Surrogate-model predictions for materials that may not exist (not calculations)

[ML-r2SCAN with hybrid band edges] amorphous Ca0.7Ga0.3O0.99N0.11 on 4H-SiC (remark: a learned potential made the glass; this method failed a lab check): ΔEc (Ca0.7Ga0.3O0.99N0.11 relative to 4H-SiC) = -0.71 eV
[ML-DFT-r2SCAN] Sc3Ag2Au2(112) [I4/mmm]: E_vac − EF = 3.46 eV